{"compound": "amorphous As6Si5S67Te22", "method": "an ML model of a learned potential", "mass per unit volume [g cm⁻³]": 3.15}
{"compound": "rhombohedral AgAu3Zn6", "space_group": "R3m, #160", "method": "ML-PBEsol+SOC", "electron-phonon resistivity at 300 K [micro-ohm cm]": 11.9}